These calculated values have been blurred a little, so none is exact

compound  symmetry  case  functional  remark  result
bixbyite Y2O3  -  F_O-O_i complex  approximate HSE06  F_O–O_i(-1) has rearranged away from the named sites; F_O–O_i(-2) has rearranged away from the named sites; at or just beyond a band edge in HSE06  transition level below conduction band (-1/-2) -0.09 eV
monoclinic ZrO2  P21/c  complex of a C atom occupying an O site and Sr in place of one Zr atom  approximate HSE06  -  0/-1 transition level relative to the CBM (downward) 2.1 eV